These calculated values have been blurred a little, so none is exact.

For I in Cu at 800 K, the free energy of segregation to grain boundaries expected from approximate r2SCAN is -1.2 eV.
When the Pt host with As solute at T = 700 K is treated with approximate r2SCAN, the free energy of segregation to grain boundaries is -0.8 eV.
Here the free energy of segregation to grain boundaries for the Ag host with Cr solute at T = 500 K is given by approximate r2SCAN as -0.26 eV.
The free energy of segregation to grain boundaries for the Pd host with Sc solute at T = 900 K, according to approximate r2SCAN, is about -0.20 eV.
Q: What is the approximate r2SCAN free energy of segregation to grain boundaries for the Pd host with La solute at T = 800 K? A: about -0.6 eV.
Entry for the Ru host with Zn solute at T = 750 K: approximate r2SCAN free energy of segregation to grain boundaries = about -0.5 eV.
[approximate r2SCAN] The free energy of segregation to grain boundaries for the Ta host with Rh solute at T = 400 K is about -0.2 eV.
[approximate r2SCAN] The free energy of segregation to grain boundaries for the Pd host with P solute at T = 400 K is about -1.38 eV.
Modelling the Pd host with Zr solute at T = 850 K with approximate r2SCAN, one finds that the free energy of segregation to grain boundaries is about -0.13 eV.
For the Cu host with As solute at T = 800 K, approximate r2SCAN gives the free energy of segregation to grain boundaries as about -0.29 eV.
Our approximate r2SCAN estimate of the free energy of segregation to grain boundaries for the Ni host with In solute at T = 550 K is -0.91 eV.
Checked the approximate r2SCAN free energy of segregation to grain boundaries for Co in Mo at 700 K and got about -1.15 eV.
As for the W host with Ru solute at T = 700 K, the free energy of segregation to grain boundaries with approximate r2SCAN comes out at -1.32 eV.
Using approximate r2SCAN, we find that the free energy of segregation to grain boundaries for the W host with Zn solute at T = 750 K is -0.72 eV.
